Values estimated by a neural network for real and hypothetical materials (not simulated directly).

a-WSiON (23.6 at.% W, 3.5 at.% Si, 62.6 at.% O and 10.2 at.% N) was studied in ML-r²SCAN+rVV10 (remark: a learned potential made the glass), where its formation energy equals -2.1 eV/atom.

O migration by the vacancy mechanism in Sr2Cu3O5 in Cmmm (charge: -2, path: the easiest) was studied in ML-r²SCAN on a learned potential's paths, where its migration barrier equals 1.1 eV.

Within ML-r²SCAN+rVV10, the (001) surface plane of BeCrS<sub>3</sub>Tl in No. 63 (from the bulk band edges) is found to have an ionization energy of 4.9 eV.

A neutral Cl vacancy in ZnCl4 in I41/amd (Cl-rich) was studied in ML-r²SCAN+rVV10, where its ΔE<sub>f</sub> equals 1.1 eV.